Estimates for ideal, clean interfaces

crystal, method, remark, interfacial work of separation [J m-2]
cubic ThN(100) on top of rhombohedral AgInO2(01-12), surrogate r2SCAN+rVV10, this method failed a lab check: work of separation, 2.74
tetragonal Fe2B(211) on top of cubic V3Ge(100), surrogate r2SCAN+rVV10, -, 4.11
P63/mmc Nb2GaC(0001) on I4/mcm CoSn2(100), surrogate r2SCAN+rVV10, -, 3.03
tetragonal HfH2(101) on top of hexagonal Hf(10-10), surrogate r2SCAN+rVV10, -, 2.88
P63/mmc Cd(0001) on P-3m1 MgAl2C2(0001), surrogate r2SCAN+rVV10, this method failed a lab check: work of separation, 0.87
cubic NdPt2(110) on top of orthorhombic SrRuO3(100), surrogate r2SCAN+rVV10, -, 3.71
Pm-3m CoAl(110) on P21/c As2Se3(010), surrogate r2SCAN+rVV10, this method failed a lab check: work of separation, 1.57
trigonal Ag2BaS2(0001) on top of cubic GaP(110), surrogate r2SCAN+rVV10, -, 0.69